Rough figures, taken from calculations and perturbed at random

2H-tungsten disulfide (space group No. 194), defect pair of a S-site vacancy and a W-site vacancy (VS–VW)
functional: approximate HSE06
pair binding energy (energy released on pairing) for V_S^{0} + V_W^{0} ⇌ (V_S-V_W)^{0}: 2.41 eV

hafnium silicate (space group No. 141), defect pair of an Al-for-Si substitution and a H interstitial defect (Al_Si–H_i)
functional: approximate HSE06
pair binding energy (energy released on pairing) for Al_Si^{0} + H_i^{+1} ⇌ (Al_Si-H_i)^{+1}: 0.57 eV

monoclinic hafnia (space group No. 14), defect pair of an Al-for-Hf substitution and a Li interstitial defect (Al_Hf–Li_i)
functional: approximate HSE06
trap level Et − Ev (+1/0): 0.54 eV

alpha-quartz silica, defect pair of a N-for-O substitution and a Zr-for-Si substitution (NO–ZrSi)
functional: approximate HSE06
trap level Et − Ev (0/-1): 3.78 eV

m-zirconium dioxide, defect pair of a Ca-for-Zr substitution and a Ca-for-Zr substitution (CaZr–CaZr)
functional: approximate HSE06
remark: the host may rearrange around Ca_Zr–Ca_Zr(0); the host may rearrange around Ca_Zr(0)
pair binding energy (energy released on pairing) for Ca_Zr^{0} + Ca_Zr^{0} ⇌ (Ca_Zr-Ca_Zr)^{0}: 0.28 eV

4H-silicon carbide (space group No. 186), defect pair of a Sc-for-Si substitution and a Si-site vacancy (ScSi–VSi)
functional: approximate HSE06
remark: Sc_Si–v_Si(0) can rearrange into a lower defect; the host may rearrange around Sc_Si–v_Si(0); Sc_Si–v_Si can rearrange into a lower defect; v_Si can rearrange into a lower defect
pair binding energy (energy released on pairing) for Fermi level at the valence band maximum: 1.22 eV

HZO (space group No. 7), defect pair of a N-for-O substitution and a W-for-Hf substitution (NO–WHf), ordered mixed crystal
functional: approximate HSE06
remark: a level of N_O–W_Hf may be missing
pair binding energy (energy released on pairing) for N_O^{-1} + W_Hf^{+2} ⇌ (N_O-W_Hf)^{+1}: 1.34 eV

zinc-blende gallium phosphide, defect pair of a S-for-P substitution and a P-site vacancy (SP–VP)
functional: approximate HSE06
remark: S_P–v_P can rearrange into a lower defect; v_P can rearrange into a lower defect
pair binding energy (energy released on pairing) for S_P^{+1} + V_P^{+1} ⇌ (S_P-V_P)^{+2}: 0.14 eV

bixbyite indium(III) oxide, defect pair of a Mo-for-In substitution and a Sn-for-In substitution (MoIn–SnIn)
functional: approximate HSE06
pair binding energy (energy released on pairing) for neutral pair from neutral constituents: -0.57 eV

zinc-blende SiGe, defect pair of a P-for-Si substitution and a F interstitial defect (P_Si–F_i), ordered mixed crystal
functional: approximate HSE06
remark: P_Si–F_i(+2) can rearrange into a lower defect
trap level Et − Ev (+2/0): 0.4 eV

cubic boron arsenide (space group No. 216), defect pair of an As-site vacancy and a H interstitial defect (V_As–H_i)
functional: approximate HSE06
remark: v_As–H_i can rearrange into a lower defect; v_As(+1) can rearrange into a lower defect
pair binding energy (energy released on pairing) for V_As^{+1} + H_i^{0} ⇌ (V_As-H_i)^{+1}: 3.32 eV

hexagonal lanthana, Sb interstitial migration, -1 charge state
functional: approximate HSE06
Em in the (0 0 1) plane: 0.3 eV

diamond cubic silicon (space group No. 227), defect pair of Ge on a lattice site and a Cr interstitial defect (Ge_Si–Cr_i)
functional: approximate HSE06
pair binding energy (energy released on pairing) for neutral pair from neutral constituents: 0.03 eV

sinoite (disilicon dinitride oxide), defect pair of a B-for-Si substitution and a H interstitial defect (B_Si–H_i)
functional: approximate HSE06
remark: B_Si–H_i(-2) is lower with its parts further apart
pair binding energy (energy released on pairing) for B_Si^{-1} + H_i^{-1} ⇌ (B_Si-H_i)^{-2}: -0.35 eV

β-gallium(III) oxide, defect pair of a Li-for-Ga substitution and a Li interstitial defect (Li_Ga–Li_i)
functional: approximate HSE06
trap level Et − Ev (0/-1): 1.17 eV

α-Al2O3 (space group R-3c), vacancy of O next to interstitial H
functional: approximate HSE06
pair binding energy (energy released on pairing) for neutral pair from neutral constituents: 2.59 eV